ML-r2SCAN meta-GGA gives MgZr<sub>5</sub>N<sub>6</sub> [C2/m, #12] a spectral reflectance R(λ) at 650 nm of 84.4 %. ML-r²SCAN+rVV10 gives Fr2SrCaSb2 [P-4m2] a binding energy per atom relative to free atoms (SOC included) of 2.85 eV/atom. ML-r²SCAN+rVV10 gives KYSnCl<sub>6</sub> [P312, #149] an electron effective mass m<sub>e</sub>* along the c direction of 2.77 m_0. ML-r2SCAN meta-GGA gives Pd<sub>2</sub>Pt<sub>4</sub>Cu<sub>3</sub> [P3m1, #156] an estimated SOC-corrected band gap of 0.00 eV. ML-r²SCAN with spin–orbit coupling predicts that Cs<sub>3</sub>Rb<sub>3</sub>Ga<sub>2</sub>F<sub>12</sub> [P2<sub>1</sub>/c, #14] has a conduction band spin-splitting energy of 0.0 meV. ML-r2SCAN meta-GGA gives Sr<sub>3</sub>MgTa<sub>2</sub>O<sub>9</sub> [P-3m1, #164] a m*<sub>pol</sub> (electron) of 1.58 m_0. ML-r2SCAN meta-GGA gives TaNbGe [I4/mmm] an A^U of 6.4. ML-r2SCAN meta-GGA gives Ba<sub>6</sub>Sr<sub>2</sub>Y<sub>3</sub>InPt<sub>12</sub> [P4/mmm, #123] a stiffness coefficient c<sub>66</sub> of 24.2 GPa. ML-r2SCAN meta-GGA gives HfPdNb [I4mm, #107] a ρλ product along the least favorable axis of 15.6 ×10⁻¹⁶ Ω m². ML-r2SCAN meta-GGA gives Sc<sub>4</sub>PdIn<sub>3</sub> [P4/mmm, #123] an interband part of Im ε(ω) at a photon energy of 5 eV of 11.4. ML-r²SCAN+rVV10 predicts that Ga<sub>5</sub>As<sub>3</sub>S<sub>3</sub> [Pmm2, #25] has a vibrational Helmholtz free energy at 200 K of 16.7 meV/atom. ML-r2SCAN meta-GGA gives CuWC<sub>2</sub> [R-3m, #166] (remark: probably metallic, and in good metals electrons carry most of the heat) a κ<sub>min</sub> of 1.42 W/(m·K).